All results below come from a machine-learned surrogate that estimates what the named method would give; none is a calculation or measurement. Some random noise has been added.

Checked the ML-predicted r2SCAN interfacial segregation energy (energy at the preferred interface site, taking the semiconductor interior as zero) for interstitial B at the interface of Si(111) with an overlayer of IrGe (remark: an idealized interface) and got about -2.5 eV.
For Te on the Si sublattice in the interfacial region of GdSi2/Si(001) (remark: an idealized interface), the segregation energy (final minus initial energy as the dopant leaves the semiconductor interior for the best interface site) at the ML-predicted r2SCAN level of theory is -2.96 eV.
We report the ML-predicted r2SCAN segregation energy (dopant energy at the best interface site minus that inside the semiconductor) for B occupying one Si site located at the Si(110)/RhSi boundary (remark: an idealized interface) as about -0.76 eV.
Note on the TiIr/Si(110) interface with a single Na interstitial (remark: an idealized interface): interface segregation energy (lowest-energy interface site minus semiconductor bulk site) with ML-predicted r2SCAN is about -1.1 eV.
In this work, the segregation energy (energy change on moving the dopant from inside the semiconductor to its most stable interface site) for B at an interstitial site at the interface of amorphous Si0.9Ge0.1O2 on Si(001) (remark: an idealized interface; a learned potential made the glass) at the ML-predicted r2SCAN level is -2.33 eV.
In ML-predicted r2SCAN, the segregation energy per dopant atom associated with the amorphous Dy0.6Hf0.4O1.7/SiGe3(001) heterointerface hosting interstitial Ru (remark: an idealized interface; a learned potential made the glass) is -1.8 eV.
Based on ML-predicted r2SCAN, the bulk-to-interface transfer energy (dopant energy at the best interface site minus that in the semiconductor) for one Te atom in place of a host Si atom located at the SiGe(001)/CoSi boundary (remark: an idealized interface) is estimated at -1.0 eV.
Based on ML-predicted r2SCAN, the segregation energy (final minus initial energy as the dopant leaves the semiconductor interior for the best interface site) for Al at a site normally held by Si at the boundary between Si(110) and a film of ZrMo2 (remark: an idealized interface) is estimated at about -1.6 eV.
The table lists the ML-predicted r2SCAN interfacial dopant segregation energy for Ge on the Si sublattice at the interface that Si(001) forms with amorphous Ta0.7Ga0.3O2.2 (remark: an idealized interface; a learned potential made the glass) as -0.2 eV.
We report the ML-predicted r2SCAN solute segregation energy (energy with the dopant at its preferred interface site less that with it in the semiconductor) for a single Mn interstitial at the buried interface of amorphous Ta0.7Ga0.3O2.2-covered Si(001) (remark: an idealized interface; a learned potential made the glass) as -0.42 eV.
Based on ML-predicted r2SCAN, the solute segregation energy (energy with the dopant at its preferred interface site less that with it in the semiconductor) for one N atom in an interstitial position at the boundary between Si(001) and a film of TiNi2Ga (remark: an idealized interface) is estimated at -2.2 eV.
With ML-predicted r2SCAN, the segregation energy per dopant atom for the Sc_i defect at the interface of Si(110) with an overlayer of ZrH (remark: an idealized interface) is -2.34 eV.
We report the ML-predicted r2SCAN segregation energy (negative when the best interface site is more stable than a site inside the semiconductor) for the Fe interstitial at the interface that SiGe(110) forms with NbGe2 (remark: an idealized interface) as -2.6 eV.
The ML-predicted r2SCAN result for the dopant segregation energy (best interface site relative to the semiconductor interior, negative if the interface is preferred) of an interstitial Hf atom sitting between the Lu film and the SiGe(110) surface (remark: an idealized interface) is about -2.4 eV.
Density functional theory with ML-predicted r2SCAN puts the best-site segregation energy (interface minus semiconductor interior) for an extra Ru atom between lattice sites at the interface of Mg (hcp) on Si(110) (remark: an idealized interface) at about -1.8 eV.
The segregation energy (dopant energy at the best interface site minus that inside the semiconductor) that ML-predicted r2SCAN assigns to the V (bcc)/SiGe(001) interface with In on a host lattice site (remark: an idealized interface) is about -1.1 eV.
For an interstitial Fe atom sitting between the Cr3Si film and the SiGe(001) surface (remark: an idealized interface), the segregation energy (dopant energy at the best interface site minus that inside the semiconductor) at the ML-predicted r2SCAN level of theory is -2.84 eV.
